Fe(110) coating on MnP-structured PtSi(210); ML-r2SCAN+rVV10 (remark: this method failed a lab check); W$_{sep}$: 3.49 J/m²
Aea2 Si2CN4(100) on Fm-3m HfO2(110); ML-r2SCAN+rVV10 with HSE06 band edges; VBO (Si$_2$CN$_4$ relative to HfO$_2$): 1.06 eV
RbNaSnO$_3$ (space group C2/c, No. 15); ML-r2SCAN meta-GGA; estimated energy gap: 2.75 eV
PHS$_2$ (space group Cc, No. 9); ML-r2SCAN meta-GGA; shear modulus: 4.80 GPa